formula & symmetry & system & method & remark & transition level above valence band (+1/0) [eV] \\
\hline
FrK$_{2}$Cu$_{3}$P$_{2}$ & R$\bar{3}$m, No. 166 & P vacancy & ML-r2SCAN+rVV10 with HSE06 band edges & further charges may be stable & 1.51 \\
HgCd3Te4 & P-43m & interstitial Li & ML-HSE06 hybrid DFT & further charges may be stable & 1.14 \\